# Surrogate-model predictions for possibly hypothetical materials (not first-principles results)

Calculations on the (11-20) surface of CaGeO3 [R3c] with ML-PBEsol yield an ionisation energy of 6.98 eV. Calculations on InSbO4 (indium antimonate) [P2/c] with ML-HSE06, on the structure from r2SCAN yield a high-frequency dielectric constant (HSE06) of 3.95. With ML-PBEsol, we obtain for Mn9In4Au2 [P6_3/mmc] an estimated bandgap of 0.00 eV. With ML-r2SCAN+rVV10, we obtain for Si-terminated RuSi (111) covered by Cr (110) (remark: this method failed a lab check) a separation work of 3.82 J/m^2. Calculations on the In0.4375Al0.375Ga0.1875As/Ga0.125In0.875P interface on InP(001) with ML-HSE06+SOC (remark: this method failed a lab check) yield a valence-band edge of In0.4375Al0.375Ga0.1875As above that of In0.875Ga0.125P of 0.22 eV. With ML-r2SCAN+rVV10 with HSE06 band edges, we obtain for cubic BaSnO3 (100) covered by inverse perovskite K3AuO (100) a valence-band edge of K3AuO above that of BaSnO3 of 1.68 eV. With an ML model of the study of a defect (r2SCAN+rVV10, against HSE06's band edges), we obtain for substitutional phosphorus on the sulfur site in HgZn2Be2S5 [Cmc2_1] (remark: further charges may be stable) a defect formation energy at mid-gap under the most favorable growth conditions of 1.09 eV. Calculations on a Pt3Sn contact to AlGaN2 (10-10) with ML-r2SCAN with HSE06 band edges (remark: this method failed a lab check) yield an n-type SBH of 2.19 eV. With ML-r2SCAN+rVV10, we obtain for a film of orthorhombic SrH2 (001) on cubic NaCl (110) (remark: this method failed a lab check) an ideal work of separation (W_sep) of 0.66 J/m^2. Calculations on K on β-Ga2O3(100) with ML-r2SCAN with HSE06 band edges (remark: this method failed a lab check) yield an n-type SBH of -0.05 eV. Calculations on a (101)-oriented surface of Ba2OS [Pmmn] (from the bulk band edges) with ML-HSE06 yield an ionisation energy of 4.55 eV. With an ML model of a dielectric-dependent hybrid+SOC, we obtain for AgNbO3/Sr0.5Pb0.5Hf0.5Ti0.5O3 on LaScO3(001) (remark: this method failed a lab check) a valence-band edge of AgNbO3 above that of Sr0.5Pb0.5Hf0.5Ti0.5O3 of -0.09 eV. With ML-r2SCAN, we obtain for MgAgSi2 [P4/mmm] a bulk modulus K of 87 GPa. With ML-r2SCAN and r2SCAN+rVV10, we obtain for Ba3Sr2Si5Se15 [P2] an ε_∞ of 5.42. Calculations on MgP2 [P4_32_12] with ML-r2SCAN yield an ε_∞ of 6.88. With ML-r2SCAN, we obtain for Al solute in Ir at 600 K a Gibbs energy of GB segregation of -0.24 eV. With ML-r2SCAN+rVV10, we obtain for Au3Ta7O19 [P63/m] an average electron effective mass of 0.67 m0. Calculations on a neutral lutetium-site vacancy in Lu2Ti4N5 [R-3m] (under lutetium-rich conditions) with ML-r2SCAN yield a ΔE_f of 3.20 eV. With ML-r2SCAN, we obtain for a neutral strontium-site vacancy in SrPdSi [P2_13] (under strontium-rich conditions) a ΔE_f of 3.34 eV. Calculations on the In0.625Al0.1875Ga0.1875As/Ga0.9375Al0.0625As0.5P0.5 interface on GaAs(001) with ML-HSE06+SOC (remark: this method failed a lab check) yield a valence-band edge of In0.625Al0.1875Ga0.1875As above that of Ga0.9375Al0.0625As0.5P0.5 of 0.30 eV. Calculations on tetragonal Bi2O2Te (112) covered by rhombohedral Sb2TeSe2 (0001) with ML-r2SCAN+rVV10 with HSE06 band edges yield a valence-band edge of Sb2TeSe2 above that of Bi2O2Te of -0.40 eV. Calculations on amorphous SiO2/HfO2 with an oxide layer of 75% C and 25% Tl with ML-r2SCAN (remark: a learned potential made the glass; this method failed a lab check; the HfO2 is largely crystalline) yield a ΔV_T of -0.960 V. With ML-HSE06, we obtain for a (10-17)-oriented surface of KThAsSe [R3m] (from the bulk band edges) an ionisation energy of 4.32 eV. Calculations on monoclinic TiS3 (001) covered by monoclinic Nb2O5 (100), lattice match 2 with ML-r2SCAN+rVV10 with HSE06 band edges yield a valence-band edge of Nb2O5 above that of TiS3 of -2.54 eV.